formula & functional & unrelaxed work of separation [J/m²] \\
\hline
Sn (100) contact to ML HfSe2 & ML-r²SCAN+rVV10 & 0.40 \\
Pd (110) contact to ML PtSe2 & ML-r²SCAN+rVV10 & 1.77 \\
Ca2N contact to ML SnO & ML-r²SCAN+rVV10 & 1.30 \\
monolayer Bi2Te3 on Cd(0001) & ML-r²SCAN+rVV10 & 0.47 \\
monolayer WSi2N4 on PdTe2 & ML-r²SCAN+rVV10 & 0.27 \\
Ru (0001) contact to ML PtS2 & ML-r²SCAN+rVV10 & 2.04 \\
Mg (10-10) contact to ML GaTe & ML-r²SCAN+rVV10 & 0.32 \\
Hf (10-10) contact to ML WSi2N4 & ML-r²SCAN+rVV10 & 0.65 \\
monolayer GaSe on Hf(10-10) & ML-r²SCAN+rVV10 & 5.00 \\
Pd (111) contact to ML SnSe2 & ML-r²SCAN+rVV10 & 2.02 \\
MoSi2 (110) contact to ML SnO & ML-r²SCAN+rVV10 & 1.30 \\
Ir (110) contact to ML BiOCl & ML-r²SCAN+rVV10 & 0.78 \\
monolayer GaTe on PdTe2 & ML-r²SCAN+rVV10 & 0.26 \\
monolayer ZrS2 on PdTe2 & ML-r²SCAN+rVV10 & 0.26 \\
monolayer BiOI on Pd(111) & ML-r²SCAN+rVV10 & 0.88 \\
Co (0001) contact to ML phosphorene & ML-r²SCAN+rVV10 & 3.27 \\